Rough figures, taken from calculations and perturbed at random.

Here the E(+1/0) - E_VBM for nitrogen incorporated on the oxygen sublattice (N_O) in α-quartz O2Si (#154) is given by approximate DFT-r2SCAN as 0.4 eV.
For reference, the approximate DFT-HSE06 E(0/-2) - E_VBM for the aluminum–oxygen complex (Al_Ga–O_i) in beta-Ga2O3 (#12) is 3.45 eV.
The short answer is that the approximate DFT-HSE06 E(+1/-1) - E_VBM for oxygen incorporated on the nitrogen sublattice (O_N) in wurtzite AlN is 5.52 eV.
The approximate DFT-r2SCAN number for the E(+1/0) - E_VBM of the fluorine–phosphorus complex (F_C–P_C) in 4H-CSi is 2.42 eV.
